Estimated by a model fitted to DFT

Calculations on a complex of substitutional Lu on the Hf site and an empty Hf lattice site at nearest-neighbour separation in HfO2 (Pca21) with estimated HSE06 yield an association energy for Lu_Hf(0) + v_Hf(0) → Lu_Hf–v_Hf(0) of 0.83 eV.